Rough figures, taken from calculations and perturbed at random

4H-SiC (space group P63mc), Si on C's site next to interstitial O | approximate HSE06 (remark: the host may rearrange around Si_C–O_i(+4); Si_C–O_i(+4) may not be converged) | binding energy (positive if they attract) (Si_C(+1) + O_i(+1) + 2 h⁺ → Si_C–O_i(+4)) 3.37 eV
Si3N4, Cr interstitial [+2], β-phase, unpaired electrons: 4 | approximate HSE06 | activation energy for migration (along [0 0 1]) 0.41 eV
α-Al2O3, substitutional C on the O sublattice paired with substitutional Si on the Al sublattice | approximate HSE06 | charge-conserving binding energy for C_O(+1) + Si_Al(+1) → C_O–Si_Al(+2) 0.99 eV
β-Ga2O3, nearest-neighbour configuration of one Zn atom in place of a host Ga atom and the S-on-O substitution | approximate HSE06 (remark: S_O–Zn_Ga(+5) can rearrange into a lower defect; S_O–Zn_Ga(+5) has rearranged away from the named sites; S_O–Zn_Ga(+5) may not be converged; the host may rearrange around S_O–Zn_Ga(+5)) | E(+5/+3) − E_VBM 1.71 eV
hafnon (HfSiO4), Si occupying one Hf site adjacent to the Y-on-Hf substitution | approximate HSE06 | binding energy (positive if they attract) (Si_Hf(-2) + Y_Hf(-1) → Si_Hf–Y_Hf(-3)) -0.24 eV
alpha-quartz SiO2 (space group P3221), Al atom occupying a Si site paired with interstitial Li | approximate HSE06 | complex binding energy, Al_Si(0) + Li_i(+1) → Al_Si–Li_i(+1) -0.12 eV
baddeleyite (ZrO2), Sc on Zr's site next to Ti on Zr's site | approximate HSE06 (remark: the host may rearrange around Sc_Zr–Ti_Zr(+2); the host may rearrange around Sc_Zr(+1)) | binding energy for Sc_Zr(+1) + Ti_Zr(+1) → Sc_Zr–Ti_Zr(+2) -0.04 eV
2H-WSe2 (space group P63/mmc), nearest-neighbour configuration of the N_Se substitutional defect and a single Re atom replacing W | approximate HSE06 (remark: at or just beyond a band edge in HSE06) | E(0/-1) − E_VBM 1.4 eV
monoclinic HfO2, Sc_Hf substitution beside Nb substituting for Hf | approximate HSE06 | reaction energy gain for Nb_Hf(+1) + Sc_Hf(0) → Nb_Hf–Sc_Hf(+1) -0.3 eV
Si-I, Cl interstitial beside Te at a Si site | approximate HSE06 | association energy for Te_Si(0) + Cl_i(+1) → Te_Si–Cl_i(+1) 1.38 eV
anatase TiO2, Mg on Ti's site next to N on O's site | approximate HSE06 | E(0/-3) − E_VBM 2.61 eV
tetragonal SrTiO3 (space group I4/mcm), Na at a site normally held by Sr adjacent to substitutional Nb on the Ti site | approximate HSE06 (remark: sensitive to the host's soft mode; the perfect host can distort, which the reference lacks) | neutral complex dissociation energy 3.29 eV
wurtzite AlN, one O atom in place of a host N atom paired with B on the Al sublattice at nearest-neighbour distance | approximate HSE06 | binding energy (positive if they attract) (between neutral defects) 1.4 eV
zinc-blende ZnSe, Li_Zn-H_i complex | approximate HSE06 | binding energy in the neutral charge state 3.28 eV
BAs (space group F-43m), In migration by the vacancy mechanism, zinc-blende, on B's site, paired with a vacancy of B, charge -3 | approximate r2SCAN (remark: The r2SCAN search in 216 sites also met a path whose top is at only about 3.4 eV) | migration barrier (in all three dimensions) 3.8 eV
diamond, interstitial C next to interstitial C | approximate HSE06 | E_B (neutral) 7.14 eV
wurtzite GaN, Li_Ga substitutional defect in the first coordination shell of one Li atom in place of a host Ga atom | approximate HSE06 (remark: the host may rearrange around Li_Ga–Li_Ga(-1)) | transition level for -1/-3 relative to the VBM 1.85 eV
TaN (space group P-6m2), He_int, WC-type | approximate r2SCAN | hopping barrier for long-range diffusion (along [0 0 1]) 1.26 eV
cubic In2O3, nearest-neighbour configuration of an extra O atom between lattice sites and a single O interstitial | approximate HSE06 | binding energy for E_F pinned at the conduction band's bottom -0.19 eV
HfZrO4 (space group Pc), complex of C on the O site and a N atom occupying an O site, an ordered alloy | approximate HSE06 (remark: the host may rearrange around C_O–N_O(+7); C_O–N_O(+7) may not be converged; C_O–N_O(+5) may not be converged; a level of C_O–N_O may be missing) | ε(+7/+5) measured down from the conduction band edge 5.15 eV
zinc-blende ZnTe, 1NN complex of one H atom in an interstitial position with one Cl atom in place of a host Te atom | approximate HSE06 | binding energy (positive if they attract) (Cl_Te(+1) + H_i(+1) → Cl_Te–H_i(+2)) -0.5 eV
zinc-blende AlAs, Be_Al substitution next to a vacancy on the As site | approximate HSE06 | energy of the +2/0 transition above the valence band top 0.77 eV
GaAs (space group F-43m), N atom at an interstitial site in the 0 charge state, zinc-blende, unpaired electrons: 1 | approximate r2SCAN | rate-limiting migration barrier (in all three dimensions) 0.89 eV
2H-WS2 (space group P63/mmc), Mo_W-V_S pair | approximate HSE06 | Fermi-level-dependent binding energy at the valence band's top -0.08 eV